Estimates for ideal, clean interfaces

Q: What does estimated r²SCAN+rVV10 give for Pbcn FeAl3Si2(001)/Fddd TiGe2(010)?
A: The work of separation is 2.34 J/m².

Task: estimate the estimated r²SCAN+rVV10 result for I-42m NiSi3P4(102)/Fd-3m Lu2Ti2O7(110).
Answer: work of separation 0.63 J/m²

Task: estimate the estimated r²SCAN+rVV10 result for Pm-3m RuAl(100)/Pnma BaCu2Se2(100) (remark: this method failed a lab check: work of separation).
Answer: work of separation 3.13 J/m²

Task: estimate the estimated r²SCAN+rVV10 result for Ir(001)/Si-terminated 312 MAX-structured Ti3SiC2(0001) (remark: this method has passed no lab check, and failed one on pairs that react).
Answer: work of separation 6.05 J/m²

Task: estimate the estimated r²SCAN+rVV10 result for Cmcm YSi(111)/Pnma ThSe2(100) (remark: this method failed a lab check: work of separation).
Answer: work of separation 0.98 J/m²

Task: estimate the estimated r²SCAN+rVV10 result for Fm-3m Au(100)/P6_3/mmc CuS(0001).
Answer: work of separation 1.62 J/m²

Task: estimate the estimated r²SCAN+rVV10 result for R3m Sb2TeSe2(0001)/P6_3mc InN(0001)A.
Answer: work of separation 0.78 J/m²

Q: What does estimated r²SCAN+rVV10 give for Fm-3m TiC(100) on Pmmn CuTe(001)?
A: The work of separation is 0.52 J/m².

Task: estimate the estimated r²SCAN+rVV10 result for Fm-3m ScSb(100)/P-3m1 BaMg2Bi2(0001) (remark: this method failed a lab check: work of separation).
Answer: work of separation 0.85 J/m²

Task: estimate the estimated r²SCAN+rVV10 result for P4/mmm TaRu(101)/Pnma Cr3C2(101).
Answer: work of separation 4.86 J/m²

Task: estimate the estimated r²SCAN+rVV10 result for C2/m Ni3Sn4(20-1)/R-3m CdCl2(0001) (remark: this method failed a lab check: work of separation).
Answer: work of separation 0.32 J/m²

Q: What does estimated r²SCAN+rVV10 give for P6/mmm ThNi2(10-10) on P21/m HfTe3(001)?
A: The work of separation is 2.08 J/m².

Q: What does estimated r²SCAN+rVV10 give for P4_2/mmc PtS(101)/Pm-3m BaZrO3(110)?
A: The work of separation is 0.97 J/m².

Q: What does estimated r²SCAN+rVV10 give for P6/mmm ZrB2(0001)/R-3m RbLaO2(10-14) (remark: this method failed a lab check: work of separation)?
A: The work of separation is 0.77 J/m².

Q: What does estimated r²SCAN+rVV10 give for F-43m BP(110)/C2/c SrAl4O7(001)?
A: The work of separation is 1.38 J/m².

Q: What does estimated r²SCAN+rVV10 give for Pnma PtSi(101)/P2_1/m ZrTe3(001)?
A: The work of separation is 0.92 J/m².